Machine-learning estimates, not calculations

polar orthorhombic HfO2, F on O's site next to interstitial Na; ML-predicted HSE06; reaction energy gain for F_O(-1) + Na_i(+1) → F_O–Na_i(0): 0.57 eV